Estimates, from a fitted model

For each compound: ML-estimated fusion temperature [kelvin]; ML-estimated volume per atom [Å³]; ML-estimated formation enthalpy [eV/at.]; ML-estimated characteristic Debye temperature [K]; ML-estimated modulus of rigidity [GPa]
BaNa2Sr5Te7: 1554 36 -1.73 183 17
CsPb2Cl0.66Br4.34: 735 34 -1.30 113 7.4
Cs2F5Pr: 1137 22 -3.63 188 12
In2Na: 678 27 -0.17 183 13
Rh5Si4: 1688 13.4 -0.77 428 90
AsCl5: 248 29 -0.59 149 4.4
Tb8Te: 1682 31 -0.41 173 25
Mo6Rh2Sb2Ta: 1810 16.4 -0.18 302 77
In7Se15Yb3: 1279 27 -1.03 185 17
Cs3N: 571 44 -0.11 86.5 3.8
YbCu4: 1172 15.0 -0.17 271 37
Gd0.6Y0.4S1.007O0.015: 2338 21 -2.33 277 47
Br6CeRb3: 942 40 -2.12 133 6.5
Cl6FeI3: 385 31 -0.54 133 6.0
Al2S4Sn: 1164 22 -1.07 287 20
BiI0.32Br0.68 (C2/m, No. 12): 631 35 -0.43 108 7.7
Sc6CdGaAsS13: 1451 21 -1.64 336 29
CeNa8O6: 1287 14.2 -2.01 460 35
C3Lu4: 2297 16.7 -0.61 300 57
OsGe2: 1553 15.5 -0.10 383 100
Bi3Cl3CoI9: 595 38 -0.51 110 7.1
V4Al3: 1658 14.5 -0.25 529 80
B3Li2Rb3S7: 820 24 -1.10 209 8
PbSn: 481 30 -0.04 133 14